Machine-learning estimates (not first-principles results).

Compound  Functional  Remark  Schottky barrier Φn [eV]
Y5Ge3/AlP (110)  ML-r²SCAN with HSE06 band edges  this method failed a lab check  0.43
LaPb3/4H-SiC (000-1)  ML-r²SCAN with HSE06 band edges  this method failed a lab check  2.44
ScPd2Ga/AlGaN2 (000-1)  ML-r²SCAN with HSE06 band edges  this method failed a lab check  1.60
NbIr3 on AlN(10-10)  ML-r²SCAN with HSE06 band edges  this method failed a lab check  3.02
RhSi/H-terminated diamond (001)  ML-r²SCAN with HSE06 band edges  this method failed a lab check  4.89
Ti5Si3/β-Ga2O3 (001)  ML-r²SCAN with HSE06 band edges  this method failed a lab check  -0.03
V2AlC/Ge (001)  ML-r²SCAN with HSE06 band edges  this method failed a lab check  0.52
LaGe on ZnO(10-10)  ML-r²SCAN with HSE06 band edges  this method failed a lab check  -0.35
NiAs2 on H-terminated diamond(111)  ML-r²SCAN with HSE06 band edges  this method failed a lab check  4.86
YRh5/ZnS (001)  ML-r²SCAN with HSE06 band edges  this method failed a lab check  1.03
ScAu on SiGe(001)  ML-r²SCAN with HSE06 band edges  this method failed a lab check  0.30
NbC on AlN(0001)  ML-r²SCAN with HSE06 band edges  this method failed a lab check  2.12
ScZn/AlGaN2 (000-1)  ML-r²SCAN with HSE06 band edges  this method failed a lab check  1.32
V3Rh/InGaAs2 (001)  ML-r²SCAN with HSE06 band edges  this method failed a lab check  0.02
Hf2Au/Ge (001)  ML-r²SCAN with HSE06 band edges  this method failed a lab check  0.41
ZrGe2 on InAlAs2(110)  ML-r²SCAN with HSE06 band edges  this method failed a lab check  0.48
Nb3Pb/CdZnTe2 (001)  ML-r²SCAN with HSE06 band edges  this method failed a lab check  0.78
Au3Cu/4H-SiC (0001)  ML-r²SCAN with HSE06 band edges  this method failed a lab check  1.66
VIr3/CdTe (110)  ML-r²SCAN with HSE06 band edges  this method failed a lab check  0.06
ZrBi on AlP(110)  ML-r²SCAN with HSE06 band edges  this method failed a lab check  0.55
LaRu2/AlGaAs2 (110)  ML-r²SCAN with HSE06 band edges  this method failed a lab check  0.79
TiNi on BeTe(110)  ML-r²SCAN with HSE06 band edges  this method failed a lab check  1.38
MgRh on 6H-SiC(000-1)  ML-r²SCAN with HSE06 band edges  this method failed a lab check  1.52
Ho/AlGaN2 (0001)  ML-r²SCAN with HSE06 band edges  this method failed a lab check; 4f levels left out  1.13